All results below come from a machine-learned surrogate that estimates what the named method would give; none is a calculation or measurement. Some random noise has been added.

With ML-estimated r2SCAN, the relaxed separation work for the W(110)/molybdenum disilicide-type WSi2(110) stack with Mg at 0.85 monolayer coverage between the layers (remark: not checked against measurements) is 2.5 J/m2.
For interstitial Ta directly beside the In-on-Si substitution in silicon, we find the ML-estimated HSE06 binding energy (energy released when two neutral defects form a neutral pair) to be 1.5 eV.
The short answer is that the ML-estimated HSE06 binding energy (separated minus paired, all defects neutral) for the nearest-neighbour pair of interstitial Zr and substitutional vanadium on the Si site in SiGe is about 1.89 eV.
For the nearest-neighbour configuration of interstitial Sc and one Mn atom in place of a host Al atom in Al2O3 (C2/m) (remark: all defects neutral), we find the ML-estimated HSE06 pair binding energy to be about 3.82 eV.
For the Mn interstitial and Pt on the Ge sublattice on neighbouring sites in SiGe, ordered as zinc blende (the real alloy is random) (remark: all defects neutral), the ML-estimated HSE06 pairwise binding energy is 1.45 eV.
Method: ML-estimated r2SCAN; property: segregation energy per dopant atom; structure: interstitial Cu at the junction of Fe3Si and SiGe(110) (remark: an idealized interface); value: -2.19 eV.
For reference, the ML-estimated HSE06 binding energy (neutral pair relative to its separate neutral parts, positive if bound) for P substituting for O directly beside the Sb-on-O substitution in GeO2 (P42/mnm) is 0.6 eV.
The short answer is that the ML-estimated r2SCAN relaxed interfacial work of separation for the Cu(111)/Ru-ended RuSi(111) (caesium chloride structure) stack with B at a dose of 6.8e14 cm^-2 between the layers (remark: not checked against measurements) is 3.0 J/m².
ML-estimated HSE06 puts the trapping energy (energy released when the neutral cluster binds one more neutral interstitial) for Si containing an extra Fe atom between lattice sites attached to a cluster of three Se substituted next to a vacancy at about 1.5 eV.
The ML-estimated r2SCAN number for the relaxed separation work (lower of the values for leaving the impurity on the film or on the substrate) of Re(0001) on wurtzite-type AlN(11-20) with O at 0.23 monolayer coverage trapped beneath the film (remark: not checked against measurements) is 2.22 J/m2.
